Estimated by a model fitted to DFT

{"formula": "film of orthorhombic BaB2Se6(001) on palmierite-type Sr3V2O8(01-12)", "xc": "surrogate r2SCAN+rVV10", "work of separation [J/m²]": 0.41}
{"formula": "film of cubic In2O3(110) on monoclinic MgWO4(110)", "xc": "surrogate r2SCAN+rVV10", "work of separation [J/m²]": 2.19}
{"formula": "film of cubic ZrMo2(111) on antifluorite K2S(111)", "xc": "surrogate r2SCAN+rVV10", "remark": "this method failed a lab check: work of separation", "work of separation [J/m²]": 1.31}
{"formula": "film of tetragonal ZnF2(100) on wurtzite-stannite Cu2ZnSiS4(010)", "xc": "surrogate r2SCAN+rVV10", "work of separation [J/m²]": 0.37}
{"formula": "film of cubic YP(100) on tetragonal Pt2Si(100)", "xc": "surrogate r2SCAN+rVV10", "work of separation [J/m²]": 2}
{"formula": "film of trigonal TiSe2(0001) on cubic Sc4C3(110)", "xc": "surrogate r2SCAN+rVV10", "remark": "this method failed a lab check: work of separation", "work of separation [J/m²]": 2.37}
{"formula": "film of pyrochlore Bi2Ru2O7(100) on monoclinic NbTe2(10-1)", "xc": "surrogate r2SCAN+rVV10", "work of separation [J/m²]": 0.57}
{"formula": "film of face-centered cubic Rh(110) on B2 PrHg(111)", "xc": "surrogate r2SCAN+rVV10", "work of separation [J/m²]": 4.01}
{"formula": "film of cubic SrF2(110) on cubic PbF2(110)", "xc": "surrogate r2SCAN+rVV10", "work of separation [J/m²]": 1.16}
{"formula": "film of β-Co(100) on tetragonal Zr5Te4(110)", "xc": "surrogate r2SCAN+rVV10", "work of separation [J/m²]": 1.89}
{"formula": "film of trigonal Ta2C(0001) on cubic LuPd(111)", "xc": "surrogate r2SCAN+rVV10", "work of separation [J/m²]": 3.46}
{"formula": "film of D03 LaMg3(110) on cubic ZrB12(100)", "xc": "surrogate r2SCAN+rVV10", "work of separation [J/m²]": 2.94}
{"formula": "film of cubic ZrMo2(111) on B35 CoSn(20-21)", "xc": "surrogate r2SCAN+rVV10", "work of separation [J/m²]": 4.03}
{"formula": "film of perovskite NdGaO3(001) on orthorhombic GdScO3(100)", "xc": "surrogate r2SCAN+rVV10", "work of separation [J/m²]": 3.15}
{"formula": "Imma Zn2SnO4(001) [spinel (100)] on P42/nmc HgI2(001)", "xc": "surrogate r2SCAN+rVV10", "work of separation [J/m²]": 0.43}
{"formula": "film of cubic YPt3(100) on tetragonal Pt2Si(101)", "xc": "surrogate r2SCAN+rVV10", "work of separation [J/m²]": 3.17}
{"formula": "film of rutile-type RuO2(101) on tetragonal TlInTe2(110)", "xc": "surrogate r2SCAN+rVV10", "remark": "this method failed a lab check: work of separation", "work of separation [J/m²]": 0.95}
{"formula": "film of D88 Ti5Si3(10-10) on tetragonal Cu2ZnGeS4(001)", "xc": "surrogate r2SCAN+rVV10", "remark": "this method failed a lab check: work of separation", "work of separation [J/m²]": 2.93}